Surrogate-model predictions

We ran ML-estimated r2SCAN+rVV10 on hexagonal Tb(0001) deposited on orthorhombic IrSi(010) and found that its work of separation per unit area is 4.17 J m⁻². We ran ML-estimated r2SCAN+rVV10 on I4/mcm Ta5Ge3(101) on P63/mmc Zr3Al3C5(0001) and found that its work of separation per unit area is 2.77 J m⁻².